formula & space group & case & theory & frequency below which heat is carried (90%) [cm-1] \\
\hline
ordered SrIn$_{2}$Sn$_{0.5}$Ge$_{0.5}$O$_{6}$ & P$\bar{1}$ & temperature: 300 K & ML-r²SCAN & 146 \\
TaCuO$_{3}$Br & P$\bar{1}$ & temperature: 300 K & ML-r²SCAN & 266 \\